# Predictions of a model fitted to DFT for possibly hypothetical materials (not first-principles results)

Compound  Functional  Remark  Work of separation [J/m²]
Ru (0001)/Ti-ended orthorhombic perovskite-type CaTiO3 (010) stack  ML-r2SCAN+rVV10  this method failed a lab check  1.87
Fe(110) on HfO2(110) (polar orthorhombic hafnia structure)  ML-r2SCAN+rVV10  this method failed a lab check  2.01
CuAu (101)/C40-type VSi2 (0001) stack  ML-r2SCAN+rVV10  this method failed a lab check  2.75
Ce (001)/orthorhombic perovskite-type LaScO3 (100) stack  ML-r2SCAN+rVV10  this method failed a lab check  1.66
AgMg(110) on ZrO2(101) (tetragonal zirconia structure)  ML-r2SCAN+rVV10  this method failed a lab check  0.96
Ag (111)/rock salt-type LiCl (110) stack  ML-r2SCAN+rVV10  this method failed a lab check  0.45
Ni (111)/fluorite-type CdF2 (111) stack  ML-r2SCAN+rVV10  this method failed a lab check  0.91
V (110)/Hf-ended aluminium diboride-type HfB2 (0001) stack  ML-r2SCAN+rVV10  this method failed a lab check  4.78